Surrogate-model predictions

formula  system  method  fixed-charge binding energy for Ag_B(-2) + Zr_B(+1) → Ag_B–Zr_B(-1) [eV]
zinc-blende BAs  nearest-neighbour pair of substitutional Ag on the B site and Zr at a site normally held by B  ML-HSE06  0.92